Predictions of a model fitted to DFT for materials that may not exist (not simulated directly).

compound  method  remark  hole barrier from the first layer into the second [eV]
GaN/In0.1875Al0.375Ga0.4375N heterostructure, (0001) orientation, at the in-plane lattice constant of In0.0625Ga0.9375N  ML-HSE06 + SOC  this method failed a lab check  0.1
CdSeTe (12.5% Te)/InAs heterostructure, (001) orientation, at the in-plane lattice constant of In0.25Ga0.75Sb  ML-HSE06 + SOC  this method failed a lab check  -0.6
In0.125Al0.875As/Al0.9375Ga0.0625As0.625P0.375 on Al0.625Ga0.375P(110)  ML-HSE06 + SOC  this method failed a lab check  0.4
InGaAs (93.75% In)/InAsP (50% P) heterostructure, (001) orientation, at the in-plane lattice constant of Al0.875Ga0.125Sb  ML-HSE06 + SOC  this method failed a lab check  0.1
MgSTe (6.25% Te)/InGaAs (12.5% In) heterostructure, (001) orientation, at the in-plane lattice constant of GaAs  ML-HSE06 + SOC  this method failed a lab check  -1.8
ZnSSe (56.25% Se)/ZnMgTe (75% Zn) heterostructure, (001) orientation, at the in-plane lattice constant of ZnSe  ML-HSE06 + SOC  this method failed a lab check  -1.3
GaAs/SiGe (87.5% Ge) heterostructure, (001) orientation, at the in-plane lattice constant of In0.75Ga0.25P  ML-HSE06 + SOC  this method failed a lab check  -0.5
InAlAs (37.5% In)/In0.5Ga0.5As0.5625P0.4375 heterostructure, (110) orientation, at the in-plane lattice constant of InAs  ML-HSE06 + SOC  this method failed a lab check  -0.2
In0.5625Ga0.4375As0.3125P0.6875/SiGe (25% Ge) heterostructure, (001) orientation, at the in-plane lattice constant of GaAs  ML-HSE06 + SOC  this method failed a lab check  -0.2
GaAs/In0.125Al0.8125Ga0.0625As0.625P0.25Sb0.125 heterostructure, (001) orientation, at the in-plane lattice constant of In0.1875Al0.8125P  ML-HSE06 + SOC  this method failed a lab check  0.3
InGaAs (81.25% In)/In0.375Al0.5Ga0.125As heterostructure, (110) orientation, at the in-plane lattice constant of Al0.25Ga0.75Sb  ML-HSE06 + SOC  this method failed a lab check  0.1
GaAsP (37.5% P)/AlSb heterostructure, (001) orientation, at the in-plane lattice constant of GaAs  ML-HSE06 + SOC  this method failed a lab check  -0.8
SiGe (87.5% Ge)/Ge heterostructure, (001) orientation, at the in-plane lattice constant of GaSb  ML-HSE06 + SOC  this method failed a lab check  0.0
AlAsSb (56.25% Sb)/AlGaSb (6.25% Al) heterostructure, (001) orientation, at the in-plane lattice constant of GaAs0.1875Sb0.8125  ML-HSE06 + SOC  this method failed a lab check  -0.7
AlGaSb (62.5% Al)/ZnCdTe (93.75% Zn) heterostructure, (001) orientation, at the in-plane lattice constant of Hg0.125Mg0.875Se  ML-HSE06 + SOC  this method failed a lab check  0.6
Ge/AlGaAs (37.5% Al) heterostructure, (110) orientation, at the in-plane lattice constant of AlAs  ML-HSE06 + SOC  this method failed a lab check  0.8
In0.75Ga0.25As0.8125P0.1875/In0.5625Al0.4375As0.4375Sb0.5625 on GaSb(001)  ML-HSE06 + SOC  this method failed a lab check  -0.2
InAlN (6.25% In)/In0.0625Al0.1875Ga0.75N heterostructure, (0001) orientation, at the in-plane lattice constant of GaN  ML-HSE06 + SOC  this method failed a lab check  -0.5
In0.1875Ga0.8125As/In0.25Ga0.75As on GaAs0.375P0.625(001)  ML-HSE06 + SOC  this method failed a lab check  0.0
Si0.46875Ge0.53125/GaP on GaAs(110)  ML-HSE06 + SOC  this method failed a lab check  0.6
ZnS0.6875Te0.3125/AlAs on GaAs(001)  ML-HSE06 + SOC  this method failed a lab check  -0.1
In0.4375Ga0.5625As/ZnSe0.8125Te0.1875 on GaAs(001)  ML-HSE06 + SOC  this method failed a lab check  0.7
InAsSb (25% Sb)/Cd0.75Mg0.25S0.5Se0.5 heterostructure, (001) orientation, at the in-plane lattice constant of AlP0.25Sb0.75  ML-HSE06 + SOC  this method failed a lab check  1.6
Hg0.5625Zn0.3125Mg0.125Se/InAlP (93.75% In) heterostructure, (001) orientation, at the in-plane lattice constant of InP  ML-HSE06 + SOC  this method failed a lab check  0.0
GaAs0.625P0.375/Be on Si0.71875Ge0.28125(110)  ML-HSE06 + SOC  this method failed a lab check  0.3
In0.1875Al0.625Ga0.1875As/InGaAs (25% In) heterostructure, (001) orientation, at the in-plane lattice constant of GaAs  ML-HSE06 + SOC  this method failed a lab check  -0.4
In0.25Ga0.75As0.375P0.625/SiGe (21.875% Ge) heterostructure, (001) orientation, at the in-plane lattice constant of GaAs  ML-HSE06 + SOC  this method failed a lab check  -0.2
Hg0.5625Zn0.375Mg0.0625S0.625Se0.125Te0.25/Al0.1875Ga0.8125As0.8125Sb0.1875 heterostructure, (001) orientation, at the in-plane lattice constant of In0.1875Al0.8125As  ML-HSE06 + SOC  this method failed a lab check  -0.4
GaAs/Al0.5Ga0.5As0.6875P0.3125 heterostructure, (001) orientation, at the in-plane lattice constant of AlSb  ML-HSE06 + SOC  this method failed a lab check  0.3
In0.5Al0.5As0.4375Sb0.5625/In0.5Al0.5As0.8125Sb0.1875 heterostructure, (001) orientation, at the in-plane lattice constant of In0.125Al0.875Sb  ML-HSE06 + SOC  this method failed a lab check  0.1
GaAs/HgCdS (6.25% Hg) heterostructure, (001) orientation, at the in-plane lattice constant of InP  ML-HSE06 + SOC  this method failed a lab check  1.4
Al0.75Ga0.25As0.875Sb0.125/GaAs heterostructure, (001) orientation, at the in-plane lattice constant of GaAs  ML-HSE06 + SOC  this method failed a lab check  -0.2